Formula & Space group & Functional & Predicted E_gap [eV] \\
\hline
HgTa6N3Ga6 & P4/m & ML-r2SCAN meta-GGA & 0.00 \\
La6Y12Fe5Pt10 & No. 25 & ML-r2SCAN meta-GGA & 0.00 \\
HfAg6Mo7Pd4 & No. 5 & ML-r2SCAN meta-GGA & 0.00 \\
Ba5Mg4Ag & P4/mmm & ML-r2SCAN meta-GGA & 0.00 \\
Hf4Zn4NiIrRh3 & No. 3 & ML-r2SCAN meta-GGA & 0.00 \\
TaAg2 & Cmcm & ML-r2SCAN meta-GGA & 0.00 \\
MgCd2P2 & No. 142 & ML-r²SCAN+rVV10 & 1.06 \\
Tl2HfBr4Cl2 & C2/m & ML-r²SCAN+rVV10 & 3.46 \\
Ti5N3 & P63/mmc & ML-r2SCAN meta-GGA & 0.00 \\
SrGeSeO6 & P312 & ML-DFT (PBEsol) & 2.94 \\
Ba3TiBi2Te3Pb3O18 & P-1 & ML-r2SCAN meta-GGA & 2.68 \\
V2IrPt8 & No. 12 & ML-r2SCAN meta-GGA & 0.00 \\